Al0.0625Ga0.9375As0.5P0.5/Al0.5Ga0.5P interface on a (110) In0.125Ga0.875P substrate / ML-HSE06 with spin–orbit coupling (remark: this method failed a lab check) / barrier height for electrons going from the first layer to the second layer -0.23 eV
Si0.25Ge0.75/Si0.09375Ge0.90625 interface on a (001) Si0.5Ge0.5 substrate / ML-HSE06 with spin–orbit coupling (remark: this method failed a lab check) / barrier height for electrons going from the first layer to the second layer 0.06 eV
In0.0625Al0.4375Ga0.5N/In0.125Al0.875N on GaN(0001) / ML-HSE06 with spin–orbit coupling (remark: this method failed a lab check) / barrier height for electrons going from the first layer to the second layer 0.33 eV
ZnTe/In0.1875Al0.8125As0.6875Sb0.3125 on InP(001) / ML-HSE06 with spin–orbit coupling (remark: this method failed a lab check) / barrier height for electrons going from the first layer to the second layer -0.40 eV
Al0.875Ga0.125As0.5P0.5/Al0.75Ga0.25P on GaAs(001) / ML-HSE06 with spin–orbit coupling (remark: this method failed a lab check) / barrier height for electrons going from the first layer to the second layer -0.15 eV
AlSb/GaAs0.1875Sb0.8125 on InAs(110) / ML-HSE06 with spin–orbit coupling (remark: this method failed a lab check) / barrier height for electrons going from the first layer to the second layer -0.63 eV
Zn0.4375Mg0.5625Se/Al0.25Ga0.75As0.375P0.625 on GaAs(001) / ML-HSE06 with spin–orbit coupling (remark: this method failed a lab check) / barrier height for electrons going from the first layer to the second layer -0.02 eV
In0.5Al0.3125Ga0.1875As/In0.0625Al0.9375As interface on a (001) GaAs0.375Sb0.625 substrate / ML-HSE06 with spin–orbit coupling (remark: this method failed a lab check) / barrier height for electrons going from the first layer to the second layer 0.38 eV
Hg0.4375Zn0.5625S/Al0.5625Ga0.4375As interface on a (110) AlP substrate / ML-HSE06 with spin–orbit coupling (remark: this method failed a lab check) / barrier height for electrons going from the first layer to the second layer 0.66 eV
germanium/Si0.125Ge0.875 interface on a (110) GaAs substrate / ML-HSE06 with spin–orbit coupling (remark: this method failed a lab check) / barrier height for electrons going from the first layer to the second layer -0.01 eV
indium arsenide/CdS0.625Se0.375 interface on a (001) InP substrate / ML-HSE06 with spin–orbit coupling (remark: this method failed a lab check) / barrier height for electrons going from the first layer to the second layer 0.22 eV
Al0.25Ga0.75N/In0.125Al0.75Ga0.125N on GaN(0001) / ML-HSE06 with spin–orbit coupling (remark: this method failed a lab check) / barrier height for electrons going from the first layer to the second layer 0.20 eV
Al0.75Ga0.25As0.9375P0.0625/Si0.8125Ge0.1875 interface on a (001) Ge0.96875Sn0.03125 substrate / ML-HSE06 with spin–orbit coupling (remark: this method failed a lab check) / barrier height for electrons going from the first layer to the second layer -0.68 eV
Zn0.9375Mg0.0625Se/Al0.75Ga0.25As interface on a (001) AlAs0.75P0.25 substrate / ML-HSE06 with spin–orbit coupling (remark: this method failed a lab check) / barrier height for electrons going from the first layer to the second layer 0.21 eV
Si0.90625Ge0.09375/Si0.8125Ge0.1875 interface on a (110) Si0.75Ge0.25 substrate / ML-HSE06 with spin–orbit coupling (remark: this method failed a lab check) / barrier height for electrons going from the first layer to the second layer 0.05 eV
Hg0.6875Cd0.0625Mg0.25S0.6875Te0.3125/In0.125Al0.875As on Zn0.6875Cd0.3125Se(001) / ML-HSE06 with spin–orbit coupling (remark: this method failed a lab check) / barrier height for electrons going from the first layer to the second layer 1.18 eV